ML-DFT-r2SCAN gives La2ScAgN (space group P4/mmm) an E$_{f}$ of -0.81 eV per atom.
ML-r2SCAN+rVV10 with HSE06 band edges predicts that 1L MoSe$_{2}$ supported on In(101) (remark: this method failed a lab check) has a Schottky barrier height for electrons of 0.41 eV.
ML-r2SCAN+rVV10 gives MgF$_{2}$(101) (rutile structure) with an Ag(001) overlayer (remark: this method failed a lab check) a separation work of 0.46 J/m2.
ML-DD-RSH-CAM gives As vacancy in Ca3In2As4 (space group Pnnm) (remark: further charges may be stable) a trap level E$_{t}$ − E$_{v}$ (1+/0) of 0.76 eV.
ML-r2SCAN+rVV10 gives melt-quenched amorphous 61Al$_{2}$O$_{3}$-39Ta$_{2}$O$_{5}$ (mol%) (remark: a learned potential made the glass) a formation energy per atom (E$_{form}$) of -3.12 eV per atom.
ML-r2SCAN+U predicts that As2 Ga1 O7 Rb1 (space group P$\bar{1}$) (at a temperature of 300 K) has a lattice thermal conductivity without isotope scattering of 1.59 W/m-K.
ML-r2SCAN+rVV10 gives melt-quenched amorphous Si$_{0.76}$Ba$_{0.17}$Mg$_{0.07}$O$_{1.461}$N$_{0.199}$ (remark: a learned potential made the glass) a formation energy per atom (E$_{form}$) of -2.81 eV per atom.
ML-r2SCAN with HSE06's shift gives melt-quenched amorphous Si$_{0.59}$B$_{0.41}$O$_{1.032}$N$_{0.508}$ (remark: a learned potential made the glass; this method failed a lab check) an estimated Tauc band gap of 5.40 eV.
ML-DFT-r2SCAN gives Ge1 Ir2 O5(1 1 $\bar{1}$) (space group Cc) a work function of 5.58 eV.
ML-r2SCAN+rVV10 gives HfGeO$_{4}$(112) (scheelite structure) with a NiAl(110) overlayer (remark: this method failed a lab check) a separation work of 1.82 J/m2.
ML-DFT-r2SCAN predicts that the crystalline Ta$_{3}$WN$_{4}$–Al$_{2}$O$_{3}$ interface (remark: a learned potential made the glass; this method failed a lab check) has a Φ$_{m}$,eff of 5.01 eV.
ML-DFT-r2SCAN gives melt-quenched amorphous 59.6HfO$_{2}$-23.4SiO$_{2}$-10.5La$_{2}$O$_{3}$-6.4Ta$_{2}$O$_{5}$ (mol%) (remark: a learned potential made the glass) a static dielectric constant of 16.2.
ML-r2SCAN+rVV10 gives Na4LiY2AgI12 (space group R3) an effective mass of electrons of 2.25 mₑ.
ML-r2SCAN with HSE06 band edges predicts that H-terminated diamond(001) covered by ZrCo$_{2}$ (remark: this method failed a lab check) has a Schottky barrier height for electrons of 3.84 eV.
ML-r2SCAN+rVV10 gives Bi2 Hf3 Po4 (space group Pbcn) a plasma frequency of 2.23 eV.
ML-DFT-r2SCAN predicts that Rh3 Ti4 V1(1 0 2) (space group I4/mmm) has a work function of 3.79 eV.
an ML model of the study of a defect (r2SCAN+rVV10, against HSE06's band edges) gives interstitial H in La2Al5InP8 (space group I-42m) (remark: further charges may be stable) a defect formation energy E$_{f}$ (E$_{F}$ at midgap, most favorable chemical potentials) of 1.05 eV.
ML-r2SCAN+rVV10 gives Eu3 S8 Ta2 (space group P2/m) an estimated band gap of 0.00 eV.
ML-DFT-r2SCAN predicts that Ir7 Ni3 (space group C2/m) has a plasma frequency of 4.47 eV.
ML-r2SCAN+rVV10 predicts that In as a dilute alloying solute in phosphorus (space group P6$_{3}$/mmc) has a solution energy referenced to the solute's elemental chemical potential of 0.98 eV.
ML-r2SCAN with HSE06 band edges gives a Si dopant on a S site (SiS) in strontium trisulfide (space group P$\bar{4}$2$_{1}$m) (remark: further charges may be stable) a trap level E$_{t}$ − E$_{v}$ (0/1-) of 1.76 eV.
ML-r2SCAN+U gives Al1 Ga6 O18 Sc2 V3 (space group P2$_{1}$) (remark: without LO-TO splitting) a highest optical phonon frequency at Γ of 775 cm⁻¹.
ML-r2SCAN+U gives SmCoW2O8 (space group I-42d) an effective mass of electrons of 4.2 mₑ.
ML-DFT-r2SCAN predicts that Er3Si5 on AlN(10-10) has an interface energy per unit area of 1.33 J/m2.